Predictions of a model fitted to DFT for real and hypothetical materials.

At the ML-DFT-r2SCAN level, tetragonal Ba-Ca-Rh-Al compound BaCa2RhAl [P4/mmm, tetragonal] shows a bulk modulus B0 of 37.5 GPa.